Estimates from a network trained on simulations:

At the ML-r2SCAN level, Ca3IrO5 [Amm2] shows a G of 56 GPa.